Calculated results with some random noise added

Crystal, Space group, Case, Theory, Result
alpha-aluminum(III) oxide, -, (Mg(Al)–Zn(Al)) defect complex, approximate HSE06, binding energy (energy released on pairing) for E_F = E_v + E_g/2 -0.6 eV
HfO2 (hafnium(IV) oxide), "Pca2_1, #29", (N(O)–Sr(Hf)) defect complex, approximate HSE06, binding energy (energy released on pairing) for neutral defects 2.69 eV